1. Pb2Ta5Nb10Se32 (space group R3): ML-r2SCAN formation energy -0.93 eV per atom
2. Y5SeS5 (space group C2/m): ML-r2SCAN formation energy -2.32 eV per atom
3. La2SnC3 (space group C2/m): ML-r2SCAN formation energy -0.40 eV per atom
4. FeCdP2 (space group P-3): ML-r2SCAN formation energy -0.15 eV per atom
5. CsSeO3F (space group P21/c): ML-r2SCAN formation energy -1.45 eV per atom
6. Pa2RhC2 (space group I4/mmm): ML-r2SCAN+rVV10 formation energy -0.62 eV per atom
7. Al2Ni24Ge3N5 (space group P3m1): ML-r2SCAN formation energy -0.19 eV per atom
8. Y3Ti2Be3Zn3Si3 (space group P-31m): ML-r2SCAN formation energy -0.50 eV per atom
9. Ir2Pt3Bi4 (space group P-1): ML-r2SCAN+rVV10 formation energy -0.06 eV per atom
10. Y2Mn3As3 (space group P-6m2): ML-r2SCAN formation energy -0.95 eV per atom
11. V2Ag3Al (space group P63/mmc): ML-r2SCAN formation energy 0.04 eV per atom
12. Ga3AlO3 (space group P-1): ML-r2SCAN formation energy -1.84 eV per atom